Estimates for ideal, clean interfaces

crystal & method & work of separation [J/m²] \\
\hline
Cmcm Pd3S(001) on P42/mnm IrO2(100) & estimated r2SCAN+rVV10 & 1.94 \\